hexagonal Ta4Nb8As3Pb3C6 (space group P6_3mc)
functional: ML-r²SCAN
plasma frequency: 3.29 eV